Predictions of a model fitted to DFT for materials that may not exist (not first-principles results)

With ML-r2SCAN+rVV10, we obtain for SnSe2 monolayer supported on Pd(110) a unrelaxed work of separation of 2.33 J/m².
Calculations on the (101) surface of KBa7In4Ta4O24 [P4/nmm] with ML-r²SCAN yield a surface energy of 1.21 J/m2.
Calculations on amorphous As11Se73Te16 with ML-r2SCAN with HSE06's shift (remark: a learned potential made the glass; this method failed a lab check) yield an estimated Tauc gap of 1.14 eV.
With ML-HSE, we obtain for Cs8Ga11 [R-3c] an estimated band gap of 0.23 eV.
Calculations on cubic VYRa2O6 [Fm-3m, cubic] with ML-r²SCAN yield a hole mass of 2.47 m_e.
With ML-r²SCAN, we obtain for tetragonal WEr4N4 [I4/m, tetragonal] (remark: without LO-TO splitting) a top optical phonon of 582 cm-1.
Calculations on Cr3Ge on InGaP2(110) with ML-r2SCAN with HSE06 band edges (remark: this method failed a lab check) yield an electron barrier of 0.77 eV.
Calculations on CuAu(101) on MgF2(100) (rutile structure) with ML-r2SCAN+rVV10 with HSE06 band edges yield an electron barrier of 2.98 eV.
Calculations on C2/c Lu2SiO5(11-1) on F-43m GaP(100) with ML-r2SCAN+rVV10 with HSE06 band edges yield a valence offset (film less substrate) of -3.30 eV.
Calculations on Ba(110) on VB(111) with ML-r2SCAN+rVV10 (remark: this method failed a lab check) yield a work of separation of 2.03 J/m².
Calculations on monolayer GaS on IrTe2 with ML-r2SCAN+rVV10 with HSE06 band edges (remark: this method failed a lab check) yield an electron barrier of 1.30 eV.
With ML-r²SCAN, we obtain for amorphous Si7Ta14W79 (remark: a learned potential made the glass; the modulus is about 15% above a fully relaxed glass's) a Young's modulus of 220 GPa.
Calculations on a neutral Sc monovacancy (VSc) in tetragonal InMg2Sc2 [I4/mmm, tetragonal] (Sc-rich growth conditions) with ML-r²SCAN yield a defect formation energy of 1.47 eV.
Calculations on the (100) surface of Y8WSi7O28 [Cm] (from the bulk band edges) with ML-r2SCAN+U yield an ionization energy of 4.69 eV.
With ML-r²SCAN, we obtain for Sc7Ir2S2 [Imm2] an estimated band gap of 0.00 eV.
With ML-HSE06 + SOC, we obtain for the junction between ZnS0.625Se0.0625Te0.3125 and Ga0.25Al0.75As on a (001) GaAs substrate (remark: this method failed a lab check) an electron barrier from the first layer into the second of 0.17 eV.
Calculations on a neutral In monovacancy (VIn) in cubic Au4In8Hf6Gd [Fd-3m, cubic] (In-rich growth conditions) with ML-r²SCAN yield a defect formation energy of 1.68 eV.
With ML-r²SCAN, we obtain for the (10-1) surface of monoclinic Sc2Pt2O7 [C2/c, monoclinic] a surface energy of 1.51 J/m2.
With ML-r²SCAN, we obtain for tetragonal ordered Ti2.5Zr0.5In [I4/mmm, tetragonal] a plasma frequency of 2.58 eV.
With ML-HSE, we obtain for monoclinic Al2Pt8Si [C2/m, monoclinic] an estimated band gap of 0.00 eV.
Calculations on amorphous Ga56Ge20Se24 with ML-r2SCAN with HSE06's shift (remark: a learned potential made the glass; this method failed a lab check) yield an estimated Tauc gap of 0.77 eV.
With ML-r2SCAN+rVV10, we obtain for amorphous Al0.52P0.26Si0.22O1.87 (remark: a learned potential made the glass) a density of 2.57 g/cm³.
Calculations on triclinic Al12Te3W3O32 [P-1, triclinic] with ML-r2SCAN+U yield a hole mass of 7.7 m_e.
Calculations on orthorhombic Y2Te3O12 [Cmce, orthorhombic] with ML-r²SCAN yield a hole mass of 4.2 m_e.